In place of calculations or measurements, all entries below give a machine-learned model's estimate of what the named method would yield. Some random noise has been added.

In the case of interstitial Ni next to interstitial W in monoclinic HfO2 (P21/c), the association energy for neutral pair from neutral constituents (energy released on pairing) from surrogate hybrid DFT (HSE06) is -0.42 eV.
Question: For an interstitial Ta atom at the buried interface of VGe₂-covered Si(111) (remark: an idealized interface), what is the interface segregation energy in surrogate DFT (r2SCAN)? Answer: -2.7 eV.
Next is a layer of Cd(0001) on a substrate of V-terminated VB₂(0001) with a sheet density of 7.4e14 O atoms per cm² sandwiched between them (remark: this method has passed no lab check, and failed one on pairs that react), where surrogate r²SCAN+rVV10 puts the work of separation at 1.3 J/m^2.
For Ge on a host lattice site at the interface that Si(001) forms with ScCu (remark: an idealized interface), the surrogate DFT (r2SCAN) interface segregation energy (referenced to the dopant inside the semiconductor, negative if the best interface site attracts it) is -0.1 eV.
